Estimates for ideal, clean interfaces

compound  functional  remark  work of separation [J/m²]
PdTe2(0001) [P-3m1] on top of Zr(10-10) [P63/mmc]  estimated r2SCAN+rVV10  -  2.9
Fm-3m Co2MnSi(111) on R-3m RbSmO2(10-14)  estimated r2SCAN+rVV10  this method failed a lab check: work of separation  1.6
Sc3InN(100) [Pm-3m] on top of CuTe(001) [Pmmn]  estimated r2SCAN+rVV10  -  1.6
LaMg3(100) [Fm-3m] on top of Gd3BiO3(100) [C2/m]  estimated r2SCAN+rVV10  this method failed a lab check: work of separation  1.6
AgGaTe2(101) [I-42d] on top of ScAuSn(110) [F-43m]  estimated r2SCAN+rVV10  -  1.4
Ru(10-10) [P63/mmc] on top of V2GaC(0001) [P63/mmc]  estimated r2SCAN+rVV10  -  6
PtSb(10-10) [P63/mmc] on top of B(11-20) [R-3m]  estimated r2SCAN+rVV10  this method failed a lab check: work of separation  2.1
Bi2O2Se(103) [I4/mmm] on top of Cu3TaTe4(110) [P-43m]  estimated r2SCAN+rVV10  -  0.6
Ta2N(11-2-1) [P-31m] on top of Ti3InN(110) [Pm-3m]  estimated r2SCAN+rVV10  -  4.3
Re(0001) on Ta2Si(112) (CuAl2 structure)  estimated r2SCAN+rVV10  this method has passed no lab check, and failed one on pairs that react  4.7
P63/mmc Mg(10-10) on Fm-3m Ir(111)  estimated r2SCAN+rVV10  -  3.5
SrMoO4(001) with a TiAl(101) overlayer  estimated r2SCAN+rVV10  this method failed a lab check: a work of adhesion's change between two substrates  1.4
PaIr3(110) [Pm-3m] on top of Zr5Al3C(10-10) [P63/mcm]  estimated r2SCAN+rVV10  -  5
PtGe(001) [Pnma] on top of Sr(0001) [P63/mmc]  estimated r2SCAN+rVV10  -  2.2
Fd-3m Pd13Te3(100) on P4/mmm TiAl(001)  estimated r2SCAN+rVV10  -  4.7
Re(10-10) [P63/mmc] on top of RbDyO2(0001) [R-3m]  estimated r2SCAN+rVV10  this method failed a lab check: work of separation  0.5